# Surrogate-model predictions for real and hypothetical materials

1. MgGeO3 in Pnma, N on O's site: ML-r2SCAN with HSE06 band edges (remark: further charges may be stable) (0/1-) CTL above the VBM 2.63 eV
2. BiVO4 in I41/a, Si on V's site: ML-DFT-HSE06 (remark: further charges may be stable) (0/1-) CTL above the VBM 0.33 eV
3. Ca3B2N4 in Pnnm, Mn on Ca's site: ML-DD-RSH-CAM (remark: further charges may be stable) (0/1-) CTL above the VBM 3.82 eV
4. gallium nitride in P6_3mc, vanadium incorporated on the Ga sublattice: ML-r2SCAN with HSE06 band edges (remark: further charges may be stable) (0/1-) CTL above the VBM 3.54 eV
5. BiRuSe in P21/c, N on Se's site: ML-r2SCAN with HSE06 band edges (remark: further charges may be stable) (0/1-) CTL above the VBM 0.61 eV
6. barium indate in C2/m, Ba-on-In antisite (BaIn): ML-r2SCAN with HSE06 band edges (remark: further charges may be stable) (0/1-) CTL above the VBM 1.16 eV
7. AgYBaSe3 in Cmcm, Ca incorporated on the Y sublattice (CaY): ML-r2SCAN+rVV10 with HSE06 band edges (remark: further charges may be stable) (0/1-) CTL above the VBM 0.05 eV
8. Sb2Te2Se in P-1, Se-on-Sb antisite (SeSb): ML-DFT-HSE06 (remark: further charges may be stable) (0/1-) CTL above the VBM 0.26 eV
9. strontium molybdate in I4_1/a, H interstitial defect (H_{i}): ML-DFT-HSE06 (remark: further charges may be stable) (0/1-) CTL above the VBM 4.84 eV
10. Ga2InP3 in Cmc2_1, Al incorporated on the P sublattice (AlP): ML-DFT-HSE06 (remark: further charges may be stable) (0/1-) CTL above the VBM 0.73 eV
11. Ca3Sb6Sn4O26 in P-62m, Te incorporated on the Sb sublattice (TeSb): ML-r2SCAN with HSE06 band edges (remark: further charges may be stable) (0/1-) CTL above the VBM 3.50 eV
12. AgSrP in P-62m, Ag vacancy (VAg): ML-r2SCAN with HSE06 band edges (remark: further charges may be stable) (0/1-) CTL above the VBM 0.00 eV